- Y2Au/GaN(000-1): ML-r2SCAN with HSE06 band edges (remark: this method failed a lab check) electron barrier 0.5 eV
- Rh/SiGe(001): ML-r2SCAN with HSE06 band edges (remark: this method failed a lab check) electron barrier 0.8 eV
- PtIn2/c-BN(001): ML-r2SCAN with HSE06 band edges (remark: this method failed a lab check) electron barrier 3.3 eV
- NbNi3/ZnO(000-1): ML-r2SCAN with HSE06 band edges (remark: this method failed a lab check) electron barrier 0.2 eV
- YTe/Si(111), with Te segregation: ML-r2SCAN with HSE06 band edges (remark: this method failed a lab check) electron barrier 0.4 eV
- Ni3Ge/β-Ga2O3(001): ML-r2SCAN with HSE06 band edges (remark: this method failed a lab check) electron barrier 0.9 eV
- Rh2Sb/Si(001): ML-r2SCAN with HSE06 band edges (remark: this method failed a lab check) electron barrier 0.6 eV
- Yb/AlGaN2(10-10): ML-r2SCAN with HSE06 band edges (remark: this method failed a lab check) electron barrier 1.9 eV
- CaGe2/3C-SiC(001): ML-r2SCAN with HSE06 band edges (remark: this method failed a lab check) electron barrier 0.4 eV
- Ni3B/Si(110): ML-r2SCAN with HSE06 band edges (remark: this method failed a lab check) electron barrier 0.5 eV
- V3Si/BAs(110): ML-r2SCAN with HSE06 band edges (remark: this method failed a lab check) electron barrier 1.3 eV
- Hf on 6H-SiC(000-1): ML-r2SCAN with HSE06 band edges (remark: this method failed a lab check) electron barrier 0.5 eV